Machine-learning estimates, not calculations

4H-SiC [P63mc], Sb-on-C substitution immediately neighbouring a vacant Si site by ML-predicted HSE06 => binding energy of the neutral pair 5.98 eV
polar orthorhombic HfO2, complex of the N_i defect and the Ni interstitial at nearest-neighbour separation by ML-estimated HSE06 => binding energy (attraction positive) for N_i(-1) + Ni_i(-2) → N_i–Ni_i(-3) 0.39 eV
wurtzite GaN, Cd replacing a Ga atom next to Zn substituting for Ga by ML-predicted HSE06 => complex binding energy for total charge 0 0.36 eV
hafnon, HfSiO4, first-neighbour pair formed by a single Ni interstitial and one Cu atom in place of a host Hf atom by surrogate HSE06 => binding energy (positive if they attract) (Cu_Hf(0) + Ni_i(+2) → Cu_Hf–Ni_i(+2)) 2.76 eV
α-Ge, Te on Ge's site next to Te on Ge's site by estimated HSE06 => association energy for Te_Ge(+2) + Te_Ge(+2) + 2 e⁻ → Te_Ge–Te_Ge(+2) -0.13 eV
monoclinic ZrO2 [P21/c], 1NN complex of S occupying one O site with the C-on-O substitution by ML-estimated HSE06 => binding energy (positive if they attract) (Fermi level at the conduction band's bottom) 0.11 eV
zinc-blende CdTe, Cd vacancy paired with an interstitial Co atom at nearest-neighbour distance by ML-predicted HSE06 => stabilization energy of the pair in v_Cd(0) + Co_i(+2) → v_Cd–Co_i(+2) 0.56 eV
romarchite (SnO), W replacing a Sn atom beside Ta replacing a Sn atom by ML-predicted HSE06 => neutral complex dissociation energy 0.14 eV
β-gallium oxide [C2/m], N at the O position neighboring a vanadium interstitial defect by ML-estimated HSE => binding energy (positive if they attract) (Fermi level at the conduction band's bottom) 0.62 eV
hexagonal La2O3, Be on La's site next to N on O's site by surrogate HSE06 => equilibrium binding energy at mid-gap 0.08 eV
alpha-Al2O3, Re_Al-Y_Al complex by ML-HSE06 => binding energy (attraction positive) for Re_Al(-2) + Y_Al(0) + e⁻ → Re_Al–Y_Al(-3) 0.69 eV
zinc-blende GaSb, complex of Nb at a Ga site and substitutional Zn on the Ga sublattice by ML-estimated HSE06 => energy gain upon Nb_Ga(0) + Zn_Ga(-1) → Nb_Ga–Zn_Ga(-1) 0 eV